Estimated by a model fitted to DFT

1. zircon-type hafnium(IV) silicate, interstitial Se diffusion, q = 0: ML-r2SCAN meta-GGA migration barrier 0.38 eV
2. zinc telluride, V_Te-mediated Ga_Te diffusion, q = -1: ML-estimated r2SCAN meta-GGA migration barrier 1.89 eV
3. InGaZnO4 (P2/m), Co migration by the interstitial mechanism, ordered crystalline, charge +3: estimated r2SCAN meta-GGA migration barrier 1.28 eV
4. WC-type tantalum(III) nitride, V_N-mediated Mn_N diffusion: ML-estimated r2SCAN meta-GGA migration barrier 4.76 eV